A fitted model's guesses for real and hypothetical materials (not calculations):

We ran ML-r²SCAN+rVV10 on CaAg2Bi2 in No. 11 and found that its ε″ (interband, 1 eV) is 17.7.

We ran ML-r2SCAN on Zr3Ir2AgNiAl2 in No. 119 and found that its ε″ (interband, 1 eV) is 32.1.

When CaCoIn4Ga in P4/mmm is calculated with ML-r2SCAN, the ε″ (interband, 1 eV) is 41.2.

We ran ML-r2SCAN on Sc4Al2Cu3SiRh2 in No. 225 and found that its ε″ (interband, 1 eV) is 30.4.

When SrV2B6 in P6/mmm is calculated with ML-r2SCAN, the ε″ (interband, 1 eV) is 32.3.

We ran ML-r2SCAN on Hf5NbRu4 in P4/mmm and found that its ε″ (interband, 1 eV) is 31.2.

We ran ML-r2SCAN on TiCu4AgAl2 in No. 123 and found that its ε″ (interband, 1 eV) is 34.1.

When Sc6SiGe2Pd5Rh10 in No. 38 is calculated with ML-r2SCAN, the ε″ (interband, 1 eV) is 30.4.

When CaNi2RhMn4 in No. 58 is calculated with ML-r2SCAN, the ε″ (interband, 1 eV) is 31.8.

When LaPdMgAl in R3m is calculated with ML-r2SCAN, the ε″ (interband, 1 eV) is 31.3.

We ran ML-r2SCAN on La2NiS4 in No. 11 and found that its ε″ (interband, 1 eV) is 2.05.

When Ni6RhIr in P-6m2 is calculated with ML-r2SCAN, the ε″ (interband, 1 eV) is 47.1.

We ran ML-r2SCAN on Hf3Ce3TaN8 in P4mm and found that its ε″ (interband, 1 eV) is 15.5.

When Zn3In4Nb in I4/mmm is calculated with ML-r2SCAN, the ε″ (interband, 1 eV) is 43.6.

We ran ML-r2SCAN on Sc6ZnCu2S3 in No. 12 and found that its ε″ (interband, 1 eV) is 29.7.

We ran ML-r2SCAN on Ba6Ag5Sn in No. 65 and found that its ε″ (interband, 1 eV) is 21.2.

We ran ML-r2SCAN on HfZr2Co9 in No. 183 and found that its ε″ (interband, 1 eV) is 51.1.

We ran ML-r2SCAN on Au14MgSn in No. 123 and found that its ε″ (interband, 1 eV) is 25.3.

We ran ML-r2SCAN on Sr2Zn3Sn in No. 166 and found that its ε″ (interband, 1 eV) is 40.0.

We ran ML-r2SCAN on BaCaMg in No. 129 and found that its ε″ (interband, 1 eV) is 27.5.

When V5In in P-3m1 is calculated with ML-r2SCAN, the ε″ (interband, 1 eV) is 38.6.

We ran ML-r2SCAN on La2Ag3ZnZr4 in No. 115 and found that its ε″ (interband, 1 eV) is 40.2.

When CaIn2Si2 in P4/nmm is calculated with ML-r2SCAN, the ε″ (interband, 1 eV) is 13.6.

We ran ML-r2SCAN on La2RhPd3Si4 in P-4m2 and found that its ε″ (interband, 1 eV) is 29.2.

When SrMg2Zn2Sn2 in No. 166 is calculated with ML-r2SCAN, the ε″ (interband, 1 eV) is 19.0.

When TaAlNi9W in No. 111 is calculated with ML-r2SCAN, the ε″ (interband, 1 eV) is 45.1.

When Sr2Mg12Zn6Ga7Pd2 in No. 65 is calculated with ML-r2SCAN, the ε″ (interband, 1 eV) is 52.4.

We ran ML-r2SCAN on Sc4Ta2PdIn in R-3m and found that its ε″ (interband, 1 eV) is 38.6.

When Cr3Ga2S2 in No. 166 is calculated with ML-r2SCAN, the ε″ (interband, 1 eV) is 20.2.

When Y2Nb6Ga9SnPt6 in No. 123 is calculated with ML-r2SCAN, the ε″ (interband, 1 eV) is 32.8.

When SrPtAuTi2 in P4/nmm is calculated with ML-r2SCAN, the ε″ (interband, 1 eV) is 28.5.

We ran ML-r2SCAN on CuTaAg in No. 71 and found that its ε″ (interband, 1 eV) is 34.1.